Estimates, from a fitted model

Sc1.4Fe0.6O3 / ML-estimated band gap / 2.1 eV
SiSbS3 / ML-estimated band gap / 2.7 eV
SnZn2 / ML-estimated C11 / 87 GPa
Sn0.95Si0.05S (Pnma, #62) / ML-estimated band gap / 1.5 eV
Sr0.15Hg0.85S / ML-estimated band gap / 1.1 eV
Zr0.71Y0.29O1.893 / ML-estimated C11 / 333 GPa
CoBrO / ML-estimated bulk modulus / 29.8 gigapascals
Re27Co3Ti5 / ML-estimated C11 / 451 GPa